# Approximate values from a learned model

ML-DFT (r2SCAN) run on AgYPdCu (P4mm) finished: second-order elastic constant C44 = 35 GPa
ML-DFT (r2SCAN) run on Ge2Pt3Cu4 (Fmmm, #69) finished: electron spin polarisation at εF = 1 %
ML-DFT (r2SCAN) run on Sc3Zn2Ni2Ag6Au (P4/mmm) finished: Debye temperature TD = 253 K
ML-r²SCAN shifted to the HSE06 gap run on Mg8Ni3Mn2O13 (P1, #1) finished: ideal solar cell efficiency η (thickness L = 0.5 μm, direct absorption) = 0 %
ML-DFT (r2SCAN) run on Sc8AsSe4S3 (R-3m, #166) finished: unscreened intraband plasma energy = 3.5 eV
ML-DFT (r2SCAN) run on Sr2BiHfO6 (I4/m) finished: CIE 1976 lightness = 45
ML-r²SCAN+rVV10 shifted to the HSE06 gap run on B26H37ClO6SeW (P1, #1) finished: photon energy hν at the 1 per micron onset of direct absorption = 3.1 eV
ML-DFT (r2SCAN) run on Cu4P6ON12 (I-43m, #217), evaluated at temperature T = 300 K finished: phonon frequency below which 90% of the heat is carried = 286 cm⁻¹
ML-r²SCAN with HSE06 band edges run on GaFe3Ag4Se6O2 (P21, #4), point defect F_Se, under the most favorable growth conditions for the defect (remark: further charges may be stable) finished: formation energy in the -1 charge state with the Fermi level at the valence band maximum = 2.5 eV
ML-r²SCAN+rVV10 run on hexagonal Zr(0001) deposited on tetragonal BaTiO3(100) finished: shortest interatomic distance across the interface = 2.2 Å
ML-DFT (r2SCAN) run on CdBeSn2P4 (I-4, #82), (110) surface plane, from the bulk band edges finished: CBM depth below vacuum = 4.1 eV
ML-DFT (r2SCAN) run on GePdSn (F-43m, #216) finished: Fermi velocity vF (rms) = 10 ×10⁵ m/s